Machine-learning estimates, not calculations

estimated HSE06 run on Ge-I, oxygen interstitial neighboring a gallium substitutional finished: Eb for Ga_Ge (q = -1) + Oᵢ (q = 0) ⇌ (Ga_Ge-Oᵢ) (q = -1) (> 0 is attractive) = 0.12 eV
ML-predicted HSE06 run on monoclinic HfO₂, sodium interstitial neighboring a hafnium vacancy finished: Eb for Fermi level at the host's own trapped hole's level (> 0 is attractive) = 1.48 eV